Approximate values from a learned model for known or invented materials (not first-principles results)

ML-DFT-r2SCAN run on LiGeSeS (P-1), Ge and S on each other's sites, charge: 0 finished: ΔE for site exchange of a nearby atom pair = 2.9 eV
ML-r2SCAN with HSE06 band edges run on actinium tungsten oxide (Ac₂WO₆) (P2₁2₁2₁, orthorhombic), V_{O} center, in the growth environment that most promotes this defect (remark: further charges may be stable) finished: defect formation energy at mid-gap = -1.1 eV
ML-r2SCAN+rVV10 run on cobalt monosilicide (001) (FeSi type)–scandium (0001) interface (remark: this method failed a lab check) finished: W_sep = 4.0 J/m2
ML-DFT-r2SCAN run on Th₂Ti₃CuSi₆C₂ (Pmm2, orthorhombic) finished: shear modulus = 96 GPa
ML-DFT-HSE06 run on barium platinum fluoride (BaPtF₆) (R-3m, rhombohedral), (01-15) facet, from the bulk band edges finished: VBM depth below vacuum = 9.4 eV
ML-DFT-r2SCAN run on magnesium indium iridium oxide (Mg₂InIrO₆) (R3, rhombohedral) finished: formation enthalpy = -1.9 eV atom⁻¹
ML-r2SCAN+rVV10 with HSE06 band edges run on purple plague (111) contact to ML WSSe (S side down) (remark: this method failed a lab check) finished: n-type SBH = 0.4 eV
ML-r2SCAN+rVV10 with HSE06 band edges run on AgTaS3 (Pnma), V on Ag's site, in the growth that favours it most (remark: further charges may be stable) finished: defect formation energy at mid-gap = 0.8 eV
ML-DFT-r2SCAN run on AmTi₃PO₁₀ (P2₁/m, monoclinic) finished: shear modulus = 63 GPa
ML-DFT-HSE06 run on ordered In₂Se₁.₈S₁.₂(210) surface (P-43n, cubic), from the bulk band edges finished: VBM depth below vacuum = 6.6 eV
ML-r2SCAN+rVV10 with HSE06 band edges run on Fm-3m CaF2(110) on P-3m1 HfS2(0001) finished: valence band offset (CaF₂ relative to HfS₂) = -2.0 eV
ML-DFT-r2SCAN run on Li-Hf-Cu compound LiHf₆Cu₇ (R-3, rhombohedral) finished: compression modulus = 124 GPa
ML-r2SCAN+rVV10 run on K₆Ta₃SiTe₁₃ (P-1, triclinic) finished: average electron effective mass = 2.7 m0
ML-DFT-r2SCAN run on thallium actinium manganese oxide (Tl₂AcMnO₆) (P1, triclinic), (001) facet, from the bulk band edges finished: VBM depth below vacuum = 4.9 eV
ML-DFT-r2SCAN run on amorphous Ge10S67Te23 (remark: a learned potential made the glass) finished: ε(0) = 10
ML-r2SCAN+rVV10 run on Fm-3m AgBr(100) on Pbam Ca2SnO4(010), fit 2 (remark: this method failed a lab check) finished: W_sep = 1.0 J/m2
ML-r2SCAN+rVV10 run on SrGeS₂ (P2₁/m, monoclinic) finished: compression modulus = 46 GPa
ML-DFT-HSE06 run on calcium tin nitride (CaSnN₂) (I-42d, tetragonal), N_{Sn} center (remark: further charges may be stable) finished: acceptor ionization energy (0/-) = 2.2 eV
ML-r2SCAN+rVV10 with HSE06 band edges run on trigonal germanium dioxide (10-10) contacted by platinum (111) (remark: this method failed a lab check) finished: n-type SBH = 2.4 eV
ML-r2SCAN+U run on FeW(BO₃)₂ (R-3, rhombohedral) finished: estimated energy gap = 1.6 eV
ML-DFT-r2SCAN run on TaNb/amorphous silica gate stack (remark: a learned potential made the glass; this method failed a lab check) finished: eWF = 4.0 eV
ML-r2SCAN+rVV10 run on magnesium zinc indium sulfide (Mg₃ZnInS₅) (Cmcm, orthorhombic), Mg/Zn site exchange, charge: 0 finished: ΔE for site exchange of a nearby atom pair = -0.3 eV
ML-DFT-r2SCAN run on amorphous SiO₂/HfO₂ gate stack with 75% Ag–25% Pb oxide dipole layer (remark: a learned potential made the glass; this method failed a lab check; the HfO2 is largely crystalline) finished: ΔVt = -0.93 V
an ML model of the study of adsorption in HSE06+D4 (starting from r2SCAN's structures) run on barium cerium titanium oxide (Ba₄CeTiO₈) (Cmmm, orthorhombic), (010) facet finished: ΔE_ads(H₂O) at the HSE06-D4 level = -0.9 eV
ML-r2SCAN, quasi-harmonic to first order run on U-Au-In-Sn compound UAu₄InSn₆ (P-42m, tetragonal) finished: α_V/3 at room temperature (r2SCAN) = 16 ppm/°C
ML-DFT-r2SCAN run on Ti₃Cr₂Cu₂PbO₁₅(110) surface (P2₁3, cubic), from the bulk band edges finished: VBM depth below vacuum = 7.3 eV
ML-r2SCAN+rVV10 run on acetamide (C₂H₅NO) (R3c, rhombohedral) finished: estimated energy gap = 5.4 eV
ML-r2SCAN with HSE06 band edges run on sodium hafnium oxide (Na₄HfO₄) (P-1, triclinic), F_{O} center (remark: further charges may be stable) finished: (+/0) thermodynamic transition level above the valence band edge = 4.2 eV
ML-DFT-r2SCAN run on K₂Al₂NiC₆N₆ (I4/mmm, tetragonal) finished: compression modulus = 46 GPa
ML-r2SCAN with hybrid band edges run on 3C-SiC with an amorphous aluminum tantalate overlayer (remark: a learned potential made the glass; this method failed a lab check) finished: electron injection barrier = 1.7 eV
ML-r2SCAN with HSE06 band edges run on AgZnAsO4 (I-4), F on O's site, in the growth that favours it most (remark: further charges may be stable) finished: defect formation energy at mid-gap = 1.1 eV
ML-r2SCAN with HSE06 band edges run on Ni3Sb on Si(110), with segregated Sr (remark: this method failed a lab check) finished: n-type SBH = 0.4 eV